Estimates for ideal, clean interfaces

| formula | functional | work of separation (WoS) [J/m2] |
|---|---|---|
| CsCl-type ThTe(111)/fcc Cu(111) junction | ML-estimated r2SCAN+rVV10 | 2.38 |